Machine-learning estimates, not calculations

{"compound": "SiC", "space_group": "P63mc", "system": "Re migration by the vacancy mechanism, 4H, on C's site, paired with a vacancy of C, charge 0", "method": "ML-predicted r2SCAN meta-GGA", "migration barrier [eV]": 4.18}
{"compound": "Al2O3", "space_group": "R-3c", "system": "Lu migration by the interstitial mechanism, corundum, charge +1", "method": "surrogate HSE06 hybrid DFT", "migration barrier [eV]": 2.43}
{"compound": "BN (boron nitride)", "space_group": "P6₃/mmc", "system": "Crᵢ migration, hexagonal, +2 charge state", "method": "surrogate r2SCAN meta-GGA", "migration barrier [eV]": 0.46}
{"compound": "ZnO (zinc(II) oxide)", "space_group": "P6₃mc", "system": "Inᵢ migration, wurtzite, +3 charge state", "method": "ML-predicted r2SCAN meta-GGA", "migration barrier [eV]": 0.99}
{"compound": "TiN (titanium mononitride)", "space_group": "Fm3̄m", "system": "migration of the Pd(N)–Vac(N) pair, rock-salt", "method": "estimated r2SCAN meta-GGA", "migration barrier [eV]": 3.24}
{"compound": "AlN", "space_group": "P63mc", "system": "O migration by the interstitial mechanism, wurtzite, charge +2", "method": "ML-r2SCAN meta-GGA", "migration barrier [eV]": 2.09}
{"compound": "Y₃Al₅O₁₂ (yttrium aluminum garnet)", "space_group": "Ia3̄d", "system": "Cᵢ migration, garnet, neutral", "method": "ML-HSE06 hybrid DFT", "migration barrier [eV]": 1.48}
{"compound": "HfO₂ (hafnia)", "space_group": "Pca2₁", "system": "migration of the N(O)–Vac(O) pair, polar orthorhombic, +3 charge state", "method": "ML-estimated r2SCAN meta-GGA", "migration barrier [eV]": 1.06}
{"compound": "WSe₂ (tungsten diselenide)", "space_group": "P6₃/mmc", "system": "interstitial vanadium diffusion, bulk 2H, +2 charge state", "method": "surrogate HSE06 hybrid DFT", "migration barrier [eV]": 1.47}
{"compound": "Si", "space_group": "Fd-3m", "system": "Sb migration by the interstitial mechanism, diamond-cubic, charge 0", "method": "ML-estimated r2SCAN meta-GGA", "migration barrier [eV]": 0.79}
{"compound": "TiO₂ (titania)", "space_group": "P4₂/mnm", "system": "Biᵢ migration, rutile, +3 charge state", "method": "surrogate r2SCAN meta-GGA", "migration barrier [eV]": 1.68}
{"compound": "Y₂O₃ (yttria)", "space_group": "Ia3̄", "system": "Pᵢ migration, bixbyite, +1 charge state", "method": "ML-estimated r2SCAN meta-GGA", "migration barrier [eV]": 1.59}
{"compound": "In₂O₃ (indium(III) oxide)", "space_group": "Ia3̄", "system": "Gaᵢ migration, bixbyite, +3 charge state", "method": "ML-estimated HSE06 hybrid DFT", "migration barrier [eV]": 0.96}
{"compound": "Ge (germanium)", "space_group": "Fd3̄m", "system": "migration of the Ba(Ge)–Vac(Ge) pair, diamond-cubic, -4 charge state", "method": "surrogate r2SCAN meta-GGA", "migration barrier [eV]": 2.24}
{"compound": "GaP (gallium(III) phosphide)", "space_group": "F4̄3m", "system": "migration of the Mn(Ga)–Vac(Ga) pair, zinc-blende, +1 charge state", "method": "surrogate r2SCAN meta-GGA", "migration barrier [eV]": 2.25}
{"compound": "BeO (beryllia)", "space_group": "P6₃mc", "system": "migration of the Zr(Be)–Vac(Be) pair, wurtzite, neutral", "method": "ML-r2SCAN meta-GGA", "migration barrier [eV]": 2.53}
{"compound": "MoS₂ (molybdenum disulphide)", "space_group": "P6₃/mmc", "system": "Caᵢ migration, bulk 2H, +2 charge state", "method": "estimated r2SCAN meta-GGA", "migration barrier [eV]": 1.4}